Estimated by a model fitted to DFT

| compound | theory | remark | work of separation W_sep [J/m^2] |
|---|---|---|---|
| Pm-3n V3Sb(111) on Fd-3m Ge(111) | ML-predicted r2SCAN+rVV10 | this method failed a lab check: work of separation | 3.42 |
| R-3m GaGeTe(0001) on I4/mmm La2O2Te(101) | ML-predicted r2SCAN+rVV10 | - | 0.34 |